ML-r2SCAN predicts that the Al–Ge antisite pair in Al₄As₈Ga₃Ge₁₆In (R3m) (charge: 0) has an energy to exchange two nearby atoms of 0.2 eV.
ML-r2SCAN+U+rVV10 gives Cl₈MnTl₆ (Fm3̄m) a formation energy of -1.2 eV per atom.
an ML model of a dielectric-dependent hybrid with spin–orbit coupling gives CaZr0.5Sn0.5O3/SrHfO3 on KTaO3(001) (remark: this method failed a lab check) an electron barrier from the first layer into the second of -0.1 eV.
ML-r2SCAN+rVV10 predicts that Br₆CuPdTl₂ (P1) has a mean electron effective mass of 2.7 electron masses.
ML-PBEsol+U gives Ce₂LaO₉ScV₂ (P2₁/c) a static dielectric constant of 28.
ML-r2SCAN gives FrH₃K₂ (Pca2₁) a hole mass of 1.8 m_e.
ML-HSE06 with spin–orbit coupling predicts that InAs/In0.625Ga0.375As0.75Sb0.25 on In0.125Al0.875Sb(110) (remark: this method failed a lab check) has an electron barrier from the first layer into the second of 0.1 eV.
ML-HSE06 with spin–orbit coupling predicts that an In₀.₂₅Al₀.₅₆₂₅Ga₀.₁₈₇₅P/Ga₀.₉₃₇₅Al₀.₀₆₂₅As heterostructure grown on Ge(110) (remark: this method failed a lab check) has a hole barrier from the first layer into the second of -0.7 eV.
ML-r2SCAN predicts that the (211̄) surface of Cu₃O₆Sc (P2₁/c) (from the bulk band edges) has an ionization potential of 6.7 eV.
ML-r2SCAN predicts that BaO₄₈Pd₁₅Ti₁₂ (P1) has a predicted band gap of 0.3 eV.
ML-HSE06 gives F₅N₂Sb (Immm) a predicted band gap of 6.7 eV.
ML-r2SCAN predicts that the (210) surface of CaP₂ (Pna2₁) has an ionization potential of 3.9 eV.
ML-r2SCAN+rVV10 predicts that C₆H₁₆I₆P₄O₄Sn (P2₁) has a hole mass of 1.8 m_e.
ML-r2SCAN predicts that Sr2CoRuO6 (C2/m) has a predicted band gap of 0.4 eV.
ML-r2SCAN+rVV10 predicts that a-Te-Ge-Ga (29 at.% Ge and 19 at.% Ga, balance Te) (remark: a learned potential made the glass) has a Young's modulus of 31 GPa.
ML-r2SCAN with HSE06 band edges predicts that Sr on Cu's site in Sr2Cu3AgS3 (Cmcm) (in the growth that favours it most) (remark: further charges may be stable) has a formation energy with Fermi level in mid gap of 2.8 eV.
ML-r2SCAN gives a neutral Rh vacancy in BiRhWO6 (P3) (Rh-rich) a formation energy of 3.2 eV.
ML-r2SCAN gives amorphous lead magnesium hafnium calcium oxide (Pb₀.₆₈Mg₀.₁₈Hf₀.₁₁Ca₀.₀₃O₁.₁₁) (remark: a learned potential made the glass) a static dielectric constant of 19.
ML-r2SCAN gives CdH₅Na₃ (I4/mcm) a mean electron effective mass of 0.6 electron masses.
ML-r2SCAN+rVV10 predicts that amorphous zinc indium gallium tungsten oxide (Zn₀.₄₈In₀.₂₄Ga₀.₁₅W₀.₁₃O₁.₄₅₅) (remark: a learned potential made the glass) has a formation energy of -1.8 eV/atom.
ML-r2SCAN predicts that Ga₂AsSb(110) with a CuAl overlayer has an interface energy of 0.9 J/m².
ML-r2SCAN predicts that GaAs(001) with a Ta₂C overlayer has an interface energy of 1.2 J/m².
ML-r2SCAN gives Sr2AlTiS5 (Cmc21) a mean electron effective mass of 6 electron masses.
an ML model of the study of a defect (r2SCAN+rVV10, against HSE06's band edges) gives a Mg interstitial defect in As₃In₄P (P4̄3m) (remark: further charges may be stable) a defect's formation energy in mid-gap, under the growth that favours it of 0.6 eV.